Machine-learning estimates, not calculations

diamond cubic silicon in Fd-3m, no. 227, Sb–Mn complex (Sb_{Si}–Mnᵢ)
functional: ML-predicted HSE06
pairing energy (neutral pair from neutral constituents, energy released on pairing): 0.2 eV

wurtzite ZnO in P63mc, Ba on Zn's site next to S on O's site
functional: surrogate HSE06
pairing energy (Fermi level in the middle of the gap, energy released on pairing): -0.15 eV

zinc-blende ZnS in F-43m, no. 216, C–Ge complex (CS–GeZn)
functional: ML-HSE06
pairing energy (neutral pair from neutral constituents, energy released on pairing): 3.58 eV

polar orthorhombic hafnium dioxide in Pca2₁, no. 29, W–Y complex (WHf–YHf)
functional: estimated HSE06
pairing energy (Fermi level at the host's own trapped hole's level, energy released on pairing): 0.05 eV

zircon-type ZrSiO₄ in I4₁/amd, no. 141, Pt diffusing interstitially, q=+2
functional: ML-estimated HSE06
migration barrier: 1.1 eV

magnesia (MgO) in Fm-3m, no. 225, Al–Mn complex (Al_{Mg}–Mnᵢ)
functional: ML-estimated HSE06
pairing energy (neutral pair from neutral constituents, energy released on pairing): 1.22 eV

anatase (titania), La–Ni complex (La_{Ti}–Niᵢ)
functional: surrogate HSE06
remark: shallow levels aren't counted
(+3/+2) level relative to the valence band maximum: 0.71 eV

β-Si3N4 in P63/m, Fe on Si's site next to Ta on Si's site
functional: surrogate HSE06
remark: shallow levels aren't counted
(+1/0) level relative to the valence band maximum: 0.59 eV

bulk 2H-molybdenum(IV) sulfide in P6₃/mmc, no. 194, Ru diffusing interstitially, q=+2
functional: ML-r2SCAN
migration barrier: 1.36 eV

wurtzite aluminum nitride in P6₃mc, no. 186, Lu–P complex (LuAl–PAl)
functional: ML-predicted HSE06
remark: shallow levels aren't counted
(0/-2) level's depth below the conduction band minimum: 0.74 eV

zinc-blende gallium(III) arsenide in F-43m, no. 216, S–Co complex (S_{As}–Coᵢ)
functional: estimated HSE06
pairing energy (Fermi level at the conduction band minimum, energy released on pairing): 0.02 eV

sphalerite-type cadmium telluride, S–Ni complex (S_{Te}–Niᵢ)
functional: ML-HSE06
pairing energy ((S_{Te}–Niᵢ)⁺¹ formed from S_{Te}⁰ + Niᵢ⁺¹, energy released on pairing): 0.14 eV

monoclinic zirconium oxide, Ba–Sr complex (BaZr–SrZr)
functional: ML-predicted HSE06
pairing energy ((Ba_{Zr}–Sr_{Zr})⁰ formed from Ba_{Zr}⁰ + Sr_{Zr}⁰, energy released on pairing): 1.54 eV

beta-gallia, Hf–Cu complex (Hf_{Ga}–Cuᵢ)
functional: estimated HSE06
pairing energy ((Hf_{Ga}–Cuᵢ)⁺³ formed from Hf_{Ga}⁺¹ + Cuᵢ⁺², energy released on pairing): -0.78 eV

α-aluminium oxide in R-3c, no. 167, Fe–O complex (Feᵢ–Oᵢ)
functional: surrogate HSE06
pairing energy (Fermi level at the conduction band minimum, energy released on pairing): 0.59 eV

C in Fd-3m, vanadium (V, which isn't a vacancy) on C's site next to interstitial C
functional: surrogate HSE06
remark: shallow levels aren't counted
(+2/+1) level relative to the valence band maximum: 0.56 eV